Machine-learning estimates, not calculations

- I4/mmm Pt$_{2}$Si(112) on top of I$\bar{4}$ BAsO$_{4}$(100): ML-r2SCAN+rVV10 (remark: this method failed a lab check: work of separation) work of interfacial separation 0.45 J/m^2
- Fm$\bar{3}$m HfC(100) on top of I4/mmm NbGa$_{3}$(112): ML-r2SCAN+rVV10 work of interfacial separation 2.15 J/m^2